crystal & symmetry & functional & remark & log moment slope with log volume \\
\hline
monoclinic Fr12Rb7Te4Mo4S10 & Cc, No. 9 & ML-r2SCAN+rVV10 & - & 0.11 \\
trigonal CaMnSbS6 & P-31c, No. 163 & ML-r2SCAN meta-GGA & - & 0.47 \\
monoclinic Sr2WMoO6 & P21/c, No. 14 & ML-r2SCAN+U & - & 0.41 \\
cubic Cu6IrO8Cl & Fm-3m, No. 225 & ML-r2SCAN+U & - & 0.20 \\
TmMn6Hg2Sn4 & P6/mmm & ML-r2SCAN meta-GGA & 4f moments left out & 0.67 \\
monoclinic La2MgCrO6 & C2/m, No. 12 & ML-r2SCAN+U & - & 0.36 \\
tetragonal Pt5Co3 & I422, No. 97 & ML-r2SCAN meta-GGA & - & 0.36 \\
monoclinic Ca6Al3Zn2GaRu12 & Pm, No. 6 & ML-r2SCAN meta-GGA & - & 1.33 \\
rhombohedral SrCo2Na(AsO4)3 & R-3m, No. 166 & ML-r2SCAN+U & - & 0.15 \\
Pb3LaMnCrO8 & P2/m & ML-r2SCAN+U & - & 0.27 \\
orthorhombic LaOs2Ta2 & Fddd, No. 70 & ML-r2SCAN meta-GGA & - & 5.37 \\
cubic CaNi5Ga7 & P-43m, No. 215 & ML-r2SCAN meta-GGA & - & 3.17 \\
Y5Ni4Cu & P4/mmm & ML-r2SCAN meta-GGA & - & 5.10 \\
tetragonal ordered Hf0.8Zr0.2Fe & P4/mmm, No. 123 & ML-r2SCAN meta-GGA & - & 3.95 \\
hexagonal Ti6MnPd2 & P-62m, No. 189 & ML-r2SCAN meta-GGA & - & 6.07 \\
spinel MnRh2O4 & - & ML-r2SCAN+U & - & 0.12 \\
monoclinic Ca9Cr3O2 & C2/m, No. 12 & ML-r2SCAN meta-GGA & - & 0.35 \\
Mn7O8(PO4) & I41/acd & ML-r2SCAN+U & - & 0.20 \\
monoclinic Sr2BiIr3O12 & C2/m, No. 12 & ML-r2SCAN meta-GGA & - & 1.13 \\
orthorhombic BaSrNi2P4 & Pmmn, No. 59 & ML-r2SCAN meta-GGA & - & 3.30 \\
LaVOSe2 & C2/m & ML-r2SCAN meta-GGA & - & 0.33 \\
BiNiO3 & Pnma & ML-r2SCAN+U & - & 0.42 \\
MnIrB2 & Pmn21 & ML-r2SCAN meta-GGA & - & 1.54 \\
Ba2InIrSe3O3 & P21/c & ML-r2SCAN meta-GGA & - & 0.50 \\